Estimates, from a fitted model

For each compound: ML-estimated volume per atom [Å³]; ML-estimated Young's modulus [GPa]
copper bismuth palladium sulfide CuBiPdS3 (P212121) is 20, 55
Ga2Sb2Sr is 29, 67
sodium europium titanium oxide NaEuTiO4 is 12.7, 150
cesium lanthanum iron oxide Cs3La9Fe8O27 is 13.9, 149
BaCr2H2O8 is 13.2, 40.5
magnesium lead oxide Mg5Pb2O6 is 12.9, 144
NaGeSe2 is 25, 36.4
LaNa2P2S7 is 24, 34.0
lanthanum molybdenum tungsten oxide La2Mo0.92W0.08O6 is 15.0, 112
YSi3 is 17.7, 134
Mg6Sb5 is 27, 47.6
Yb5Ga2Bi6 intermetallic is 30, 54
Ca3.76Sr0.24EuB3O10 is 12.4, 122
ErP6Se8 is 25, 34.5
K2Re3F2Se5N2 (P21/c) is 22, 40.9
Si2Be2Ag2O7 (Pnn2) is 11.2, 134